ML estimates for materials that may not exist (not first-principles results):

ML-r2SCAN+rVV10 run on CsRbS2 [Pnma] finished: F_vib(1000 K) = -515 meV/atom
ML-r2SCAN+U run on Rb4MnW3O12 [C2/m, no. 12] finished: energy offset of the next same-spin conduction band = 0.0 eV
ML-r2SCAN+U+rVV10 shifted to the HSE06 gap run on HgTi2Cl6 [P-1, no. 2] finished: long-wavelength Δn = 0.3
ML-r2SCAN run on La2Y3Co6Cu4Os10 [Pc] finished: T_Debye = 296 K